crystal; space group; case; method; remark; ε(+1/0) − E_v [eV]
Mg3SrSiN4; I41/a, no. 88; C-for-N substitution; ML-HSE06 hybrid DFT; further charges may be stable; 0.8
Y14Ca11O32; C2, no. 5; vacant O site; ML-DD-RSH-CAM; further charges may be stable; 5.2
BiVO4; I41/amd; O vacancy; ML-HSE06 hybrid DFT; further charges may be stable; 3.4
HfO2; P21/c, no. 14; Si-for-Hf substitution; ML-r2SCAN meta-GGA; further charges may be stable; 0.7
KLiHgS2; I-4m2; F on S's site; ML-r2SCAN with HSE06 band edges; further charges may be stable; 1.5
BiRhO3; P21/c; Pt on O's site; ML-r2SCAN with HSE06 band edges; further charges may be stable; 0.7
CuSrSeF; P4/nmm, no. 129; Mg-for-Cu substitution; ML-HSE06 hybrid DFT; further charges may be stable; 2.4
HfEr2Se5; Pnma, no. 62; vacant Hf site; ML-r2SCAN with HSE06 band edges; "further charges may be stable; 4f levels left out"; 0.3